HgNi7C32O32 in R3 by ML-r²SCAN + SOC -> valence spin splitting 0.03 meV
Zn3Au4Mg2 in C2/m by ML-r2SCAN -> interband ε2 (1 eV) 37.6
SnAu4Pt4 in I4/mmm by ML-r2SCAN -> interband ε2 (1.25 eV) 29.8
Pt3Mg2O8 in C2/m by ML-r2SCAN -> reflectance below the gap 0.163